Machine-learning estimates, not calculations

estimated r2SCAN+rVV10 run on I4/mmm In(101) on R-3m BaTiF6(01-12) (remark: this method failed a lab check: work of separation) finished: work of separation (WoS) = 0.3 J/m²
estimated r2SCAN+rVV10 run on BaO₂ (001) on top of RbLaO₂ (101̄4) finished: work of separation (WoS) = 0.9 J/m²
estimated r2SCAN+rVV10 run on Nb₃Sn (111) on top of Sb₂Te (0001) finished: work of separation (WoS) = 2.3 J/m²
estimated r2SCAN+rVV10 run on Ta₂AlC (0001) on top of PrCd (111) finished: work of separation (WoS) = 3 J/m²